Approximate values from a learned model for known or invented materials (not first-principles results):

compound  symmetry  theory  estimated bandgap [eV]
Pd17SiS36  P-6m2, No. 187  ML-HSE06+D3  0.09